Estimated by a model fitted to DFT

monoclinic La$_2$SiO$_5$ (010)/trigonal Li$_2$ZrF$_6$ (10$\bar{1}$1) stack | estimated r2SCAN+rVV10 | work of separation W$_{sep}$: 0.9 J/m^2
Fd-3m YIr2(100) on I4/m Ti5Te4(110) | estimated r2SCAN+rVV10 | work of separation W$_{sep}$: 2.01 J/m^2
sulvanite-type Cu$_3$TaTe$_4$ (100)/tetragonal BaTiO$_3$ (100) stack | estimated r2SCAN+rVV10 | work of separation W$_{sep}$: 0.8 J/m^2
tetragonal PbTiO$_3$ (210)/cubic Li$_2$S (110) stack | estimated r2SCAN+rVV10 | work of separation W$_{sep}$: 0.94 J/m^2